Learned estimates of DFT results for possibly hypothetical materials

Compound & Theory & Electron barrier [eV] \\
\hline
Li-ended LiAlO2(101) (γ-LiAlO2 type) covered by Os(0001) & ML-r²SCAN+rVV10 with HSE06 band edges & 2.95 \\